Estimates for ideal, clean interfaces

ML-r²SCAN+rVV10 predicts that YH₂(110) deposited on Bi₂Se₃(0001) (remark: this method failed a lab check: work of separation) has a work of separation of 1.12 J/m².

ML-r²SCAN+rVV10 gives TiTe₂(0001) deposited on Pm(0001) a work of separation of 2.22 J/m².

ML-r²SCAN+rVV10 predicts that Li₂S(110) deposited on RbTmS₂(101̄4) has a work of separation of 0.63 J/m².

ML-r²SCAN+rVV10 gives Re(0001) deposited on Tm(0001) a work of separation of 3.95 J/m².

ML-r²SCAN+rVV10 predicts that Fdd2 PdF4(100) on Fm-3m PbF2(111) has a work of separation of 1.44 J/m².

ML-r²SCAN+rVV10 predicts that Pbam Ru5Si3(010) on I41/a SrMoO4(001) (remark: this method failed a lab check: work of separation) has a work of separation of 1 J/m².

ML-r²SCAN+rVV10 predicts that Ir₃Si(110) deposited on AlB2-type YSi₂(112̄0) has a work of separation of 4.66 J/m².

ML-r²SCAN+rVV10 predicts that CaAg(010) deposited on MgPd(100) has a work of separation of 2.6 J/m².